# Approximate values from a learned model (not simulated directly)

Calculations on Ba3Sc2P4 (Pnna) (temperature: 300) with ML-r2SCAN+rVV10 yield an average lattice thermal conductivity κL at room temperature without isotope scattering (Boltzmann transport equation, r2SCAN) of 1.67 W m⁻¹ K⁻¹.

Calculations on BL CoNiS4 with ML-r2SCAN+rVV10 (remark: this method failed a lab check) yield a work of separation W_sep of 0.791 J m⁻².